CsNH2CrO3 (P21/c); ML-r2SCAN meta-GGA; highest phonon frequency ω_max 3340 cm-1
LaZr12Al20Pt6Pb2 (Pmmm); ML-r2SCAN meta-GGA; highest phonon frequency ω_max 379 cm-1
BaTa2SiO8 (P-4b2); ML-r2SCAN meta-GGA; highest phonon frequency ω_max 1070 cm-1
stannic selenite (P21/c); ML-r2SCAN+U; highest phonon frequency ω_max 886 cm-1
Sr6Sc3Al3Te5Se10 (Cmc21); ML-r2SCAN+rVV10; highest phonon frequency ω_max 422 cm-1
CaLa3ZnCr3S11 (R-3); ML-r2SCAN meta-GGA; highest phonon frequency ω_max 381 cm-1
PdTa2O7 (C2221); ML-r2SCAN meta-GGA; highest phonon frequency ω_max 907 cm-1
Ba6P2Te3 (R-3c); ML-r2SCAN+rVV10; highest phonon frequency ω_max 247 cm-1
SrAl2AsPO7 (C2/c); ML-r2SCAN meta-GGA; highest phonon frequency ω_max 1130 cm-1
Ni2AuTeO6 (P1); ML-r2SCAN+U; highest phonon frequency ω_max 696 cm-1
FeInTiO5 (Cmc21); ML-r2SCAN+U; highest phonon frequency ω_max 826 cm-1
GdLa3O6 (P41212); ML-r2SCAN meta-GGA; highest phonon frequency ω_max 578 cm-1